- CuPtRhS$_4$ (Imma): ML-r2SCAN mean LO phonon frequency ω$_{LO}$ 24.1 meV
- Bi$_2$AlTaO$_7$ (Imma): ML-r2SCAN energy separation between the two highest valence bands 0.031 eV